These calculated values have been blurred a little, so none is exact

Q: What does approximate HSE06 give for the F_O-Y_Hf pair in HfO2 in Pca21?
A: The +1/0 level relative to the VBM is 0.26 eV.